Approximate values: calculated results with some random noise added.

We report the approximate HSE06 pair binding energy for neutral pair from neutral constituents (positive means attraction) for B on Si's site next to Cl on C's site in 4H-SiC (P63mc) as about 4.1 eV.
For the (-/0) CTL above the VBM of B on C's site next to Sn on C's site in C (Fd-3m), approximate r2SCAN yields about 1.72 eV.
Note that the approximate r2SCAN (Ansatz, on a learned potential's structure, grain ang: 15, mesh ang: 32, relaxed ang: 10) energy of segregation per defect for the Mo Σ5(310) grain boundary with substitutional P at the tight site is about -2.3 eV.
Using approximate r2SCAN, we find that the change in the band discontinuities ΔEv and ΔEc (Al0.5Ga0.5As minus GaAs) for iron sitting on aluminum or gallium sites where the Al0.5Ga0.5As layer meets the underlying GaAs(001) (sheet concentration of 1.56×10¹⁴ atoms/cm²) is about 0.03 eV.
Approximate r2SCAN ΔE_seg (deepest site) for gold containing dissolved scandium at 750 kelvin: -0.28 eV.
The approximate r2SCAN prediction for the (0/+) CTL above the VBM of the P_{C}-Be_{Si} complex in 4H-carborundum is about -0.1 eV.
As for diffusion of interstitial antimony in gallium monophosphide (charge state -1), the migration energy (Em) for three-dimensional transport with approximate HSE06 comes out at 2.1 eV.
In the approximate r2SCAN description of a substitutional Al impurity (Ge or Si site) at the Ge-on-Si(001) interface (sheet concentration of 0.84×10¹⁴ atoms/cm²), the ΔE_seg (bulk Si → interface) is -0.60 eV.
In the case of the W_{Hf}-Sr_{Hf} complex in ordered Hf0.5Zr0.5O2 (#7, chemically ordered alloy), the pair binding energy for (Sr_{Hf}–W_{Hf})[3-] from Sr_{Hf}[2-] + W_{Hf}[-] (positive means attraction) from approximate PBE0 is about -0.2 eV.
Here the (-/0) CTL above the VBM for the H_{i}-Li_{Ga} complex in β-gallium sesquioxide is given by approximate HSE06 as about 1.34 eV.
Applied to diffusion of interstitial manganese in ordered crystalline indium gallium zinc oxide (charge state +3, unpaired electrons: 4) (remark: In r2SCAN a form with the displaced host atom further from the guest, or the host further rearranged, lies up to 0.1 eV below the lowest compact form), approximate r2SCAN gives the 3D migration energy Em (upper bound) as about 2.6 eV.
With the approximate r2SCAN with HSE06 band edges functional, the ΦBp for ZnO (000-1) with an Au2Bi overlayer (remark: this method failed its lab check) works out to 1.7 eV.
Our approximate r2SCAN estimate of the ideal work of separation with unrelaxed surfaces for CoPt on amorphous SiO2 (remark: a learned potential made the glass) is about 0.86 J/m².
